Machine-learning estimates, not calculations

According to ML-estimated r2SCAN+rVV10, the Nb2Se3 (10-1)/RuAl (100) interface has an ideal work of separation of 2.57 J m⁻².

At the ML-estimated r2SCAN+rVV10 level, the SrRuO3 (010)/LaCuO3 (01-12) interface shows an ideal work of separation of 3.46 J m⁻².

At the ML-estimated r2SCAN+rVV10 level, the In (101)/Nb3B2 (111) interface shows an ideal work of separation of 2.79 J m⁻².

At the ML-estimated r2SCAN+rVV10 level, P-3m1 Ta2C(10-10) on P6222 NbSi2(10-10) shows an ideal work of separation of 4.84 J m⁻².

At the ML-estimated r2SCAN+rVV10 level, the ZrTe3 (001)/FeAl6 (001) interface shows an ideal work of separation of 0.82 J m⁻².

At the ML-estimated r2SCAN+rVV10 level, Fm-3m Pd(111) on Pnma Pt2Ge3(100) shows an ideal work of separation of 3.57 J m⁻².

At the ML-estimated r2SCAN+rVV10 level, the HgCdTe2 (001) [zincblende (100)]/PdS (001) interface shows an ideal work of separation of 0.74 J m⁻².

According to ML-estimated r2SCAN+rVV10, the Fe (110)/KYS2 (10-14) interface (remark: this method failed a lab check: work of separation) has an ideal work of separation of 1.07 J m⁻².

At the ML-estimated r2SCAN+rVV10 level, the Ge4As2Te7 (0001)/CaCN2 (01-12) interface shows an ideal work of separation of 0.35 J m⁻².

According to ML-estimated r2SCAN+rVV10, Pbca HfO2(010) on Pm-3m K3OI(100) has an ideal work of separation of 2.13 J m⁻².

At the ML-estimated r2SCAN+rVV10 level, the VIr3 (100)/Sc5Si3 (10-10) interface shows an ideal work of separation of 5.13 J m⁻².

At the ML-estimated r2SCAN+rVV10 level, Cr(110) on ZnF2(100) (rutile structure) (remark: this method has passed no lab check, and failed one on pairs that react) shows an ideal work of separation of 2.07 J m⁻².